Estimates for ideal, clean interfaces

formula; method; remark; W_sep [J/m²]
tetragonal CuAl₂(211) grown on rhombohedral Ba₃As₂O₈(0001); estimated r2SCAN+rVV10; this method failed a lab check: work of separation; 0.48
tetragonal Ta₂Se(001) grown on orthorhombic BaBr₂(101); estimated r2SCAN+rVV10; this method failed a lab check: work of separation; 0.26
Au(111) on ZrO2(−111) (baddeleyite structure); estimated r2SCAN+rVV10; this method failed a lab check: a work of adhesion's change between two substrates; 0.77
Ccce AuSn4(001) on Fm-3m Pd(100); estimated r2SCAN+rVV10; -; 3.27
orthorhombic YSi(111) grown on orthorhombic Ca₃GeO(121); estimated r2SCAN+rVV10; this method failed a lab check: work of separation; 1.15
hexagonal Ru(101̄0) grown on rhombohedral NaYS₂(101̄4); estimated r2SCAN+rVV10; this method failed a lab check: work of separation; 1.65
Fm-3m PrH2(110) on P63/m Nb3S4(10-10); estimated r2SCAN+rVV10; -; 1.6
β-Mg₂V₂O₇(001) grown on cubic CsBr(110); estimated r2SCAN+rVV10; -; 0.35
cubic BAs(110) grown on cubic Li₃Sb(110); estimated r2SCAN+rVV10; -; 0.96
tetragonal Ba₂ZnN₂(001) grown on hexagonal AlN(101̄0); estimated r2SCAN+rVV10; -; 1.66
orthorhombic Cs₂Se₃(110) grown on orthorhombic BaPdS₂(010); estimated r2SCAN+rVV10; -; 0.44
hexagonal Re(101̄1) grown on cubic FeNi₃(111); estimated r2SCAN+rVV10; -; 5.1
cubic LaSn₃(111) grown on hexagonal LaGa₂(0001); estimated r2SCAN+rVV10; -; 2.01
cubic NiMnSb(111) grown on orthorhombic Ag₂BaSnS₄(100); estimated r2SCAN+rVV10; this method failed a lab check: work of separation; 1.82
orthorhombic NiSi(011) grown on orthorhombic Sr₂Ge(100); estimated r2SCAN+rVV10; this method failed a lab check: work of separation; 1.8
Pm-3m Ni3Ge(100) on Cmcm CaTi2O4(001); estimated r2SCAN+rVV10; -; 2.64
Pm-3m CoGa(110) on P4/mmm MnPd(001); estimated r2SCAN+rVV10; -; 3.63
ferroelectric orthorhombic ZrO₂(100) grown on tetragonal NiSi₃P₄(100); estimated r2SCAN+rVV10; -; 1.13
tetragonal BaTiO₃(100) grown on cubic ErAuSn(110); estimated r2SCAN+rVV10; -; 2.01
hexagonal BaAgP(0001) grown on tetragonal LaCuOSe(100); estimated r2SCAN+rVV10; -; 0.84
cubic TiNiSn(110) grown on rhombohedral SrZrN₂(101̄4); estimated r2SCAN+rVV10; -; 1.6
tetragonal Nb₅Si₃(100) grown on TiSi₂(010) [Cmcm]; estimated r2SCAN+rVV10; -; 4.63
Ce(001) on Zr-ended Zr2SnC(0001) (211 MAX structure); estimated r2SCAN+rVV10; this method has passed no lab check, and failed one on pairs that react; 2.62
tetragonal RbN₃(101) grown on δ-ZnCl₂(110); estimated r2SCAN+rVV10; -; 0.7